Rough figures, taken from calculations and perturbed at random

Q: What does approximate HSE06 give for a complex of beryllium on the carbon site and a carbon atom at an interstitial site in C in Fd-3m (remark: Be_C–C_i(+2) has rearranged away from the named sites; Be_C–C_i(0) has rearranged away from the named sites)?
A: The ε(+2/0) referenced to the valence band edge is 2.6 eV.

Task: estimate the approximate HSE06 result for the O vacancy paired with Ca substituting for Ga at nearest-neighbour distance in monoclinic Ga2O3.
Answer: binding energy of the +3 complex 0.6 eV

Task: estimate the approximate HSE06 result for one Al atom in place of a host Si atom as a nearest neighbour of Se at a site normally held by Si in diamond cubic Si (remark: at or just beyond a band edge in HSE06).
Answer: location of ε(0/-1) above the valence band edge 1.33 eV

Task: estimate the approximate HSE06 result for the La_Hf-La_Zr pair in Hf0.5Zr0.5O2 in hafnia's polar orthorhombic form, with Hf and Zr in alternate (001) planes (remark: the host may rearrange around La_Hf–La_Zr(+1); the host may rearrange around La_Hf(+1)).
Answer: complex binding energy, La_Hf(+1) + La_Zr(0) → La_Hf–La_Zr(+1) 0.87 eV

Task: estimate the approximate HSE06 result for Ti replacing a Si atom next to the C vacancy in 4H-SiC.
Answer: binding energy (positive if they attract) (Fermi level at the valence band's top) 1.38 eV

Task: estimate the approximate HSE06 result for interstitial H with N at a site normally held by O as its nearest neighbour in θ-Al2O3.
Answer: transition level above valence band (0/-2) 6.15 eV

Q: What does approximate HSE06 give for vacancy-mediated Hf_B (V_B partner) in charge state -2 in cubic BN?
A: The migration enthalpy (in all three dimensions) is 5.09 eV.

Q: What does approximate HSE06 give for a nearest-neighbor pair of nitrogen in place of one oxygen atom and a gallium atom occupying a zinc site in crystalline InGaZnO4, with Ga and Zn ordered in rows?
A: The energy gain upon Ga_Zn(+1) + N_O(0) → Ga_Zn–N_O(+1) is -0.5 eV.

Q: What does approximate r2SCAN give for mobile interstitial B carrying total charge -1 in bulk 2H-WS2?
A: The activation energy for migration (within the (0 0 1) plane) is 1.16 eV.

Q: What does approximate HSE06 give for a titanium atom occupying a tungsten site in bulk 2H-WSe2?
A: The location of ε(0/-1) above the valence band edge is -0.49 eV.

Q: What does approximate HSE06 give for Ge on Al's site next to interstitial N in wurtzite AlN in P63mc?
A: The binding energy of the neutral pair is 3.42 eV.

Task: estimate the approximate r2SCAN result for migration of interstitial Ar in Si3N4 in P63/m (β-phase, charge 0).
Answer: migration barrier (along [0 0 1]) 0.43 eV

Q: What does approximate r2SCAN give for interstitial C diffusion in La2O3 in P-3m1 (hexagonal, charge -2)?
A: The rate-limiting migration barrier (within the (0 0 1) plane) is 1.86 eV.

Q: What does approximate HSE06 give for the Ga_Zr-F_i pair in monoclinic ZrO2 (remark: the host may rearrange around F_i(0); F_i can rearrange into a lower defect)?
A: The neutral-state association energy is 2.26 eV.

Task: estimate the approximate r2SCAN result for Ge migration by the vacancy mechanism in CoSi2 in Fm-3m (fluorite-type, on Si's site, paired with a vacancy of Si).
Answer: migration barrier (in all three dimensions) 2.23 eV

Task: estimate the approximate r2SCAN result for W migration by the interstitial mechanism in GaSb in F-43m (zinc-blende, charge 0) (remark: At the highest saddle the closed shell isn't the lowest electronic state; If the spin changes on the way, to 2 unpaired electrons, the barrier in r2SCAN in the smaller cell could be as low as 1.24 eV; In r2SCAN, in the smaller cell, this record's own spin lies at only 1.50 eV at the highest saddle of the path with 2 unpaired electrons; If the spin changes on the way, to 4 unpaired electrons, the barrier in HSE06 could be as low as 1.10 eV).
Answer: migration barrier (in all three dimensions) 1.75 eV